This document contains no calculations or measurements, only machine-learned estimates of what each named method would give. Some random noise has been added.

Property: total association energy (energy released when the vacancy and all dopants come together, all species neutral); system: a cluster of three B and one In substituted next to a vacancy in silicon-I; ML-estimated HSE06 hybrid DFT value: 3.2 eV.
ML-estimated r2SCAN meta-GGA puts the dopant segregation energy (positive if the dopant prefers the semiconductor interior to every interface site) for the Bi_Si substitutional defect at the interface of Si (001) with an overlayer of Nb3Ge (remark: an idealized interface) at about -1.5 eV.
The ML-estimated r2SCAN+rVV10 result for the work of separation (relaxed, with the impurity staying on whichever surface gives the lower energy) of Ru (0001)/HfO2 (001) (baddeleyite type) with 5.1 N atoms per square nanometre between film and substrate (remark: this method failed a lab check: a work of adhesion's change between two substrates) is 1.94 J m-2.
We report the ML-estimated r2SCAN meta-GGA segregation energy (final minus initial energy as the dopant leaves the semiconductor interior for the best interface site) for Co at an interstitial site at the buried interface of NiGa-covered Si (001) (remark: an idealized interface) as -1.4 eV.
Turning to a monovacancy with four As substituted in its first shell in α-Ge after capturing the W interstitial, the ML-estimated HSE06 hybrid DFT sequential binding energy (energy with which the preformed neutral cluster holds one further neutral interstitial) amounts to 1.7 eV.
Within ML-estimated HSE06 hybrid DFT, the interstitial detachment energy (cost of moving the added interstitial far from the cluster, all species neutral) for a cluster of one Ga substituted next to a vacancy in germanium after capturing a single O interstitial comes to about 2.06 eV.
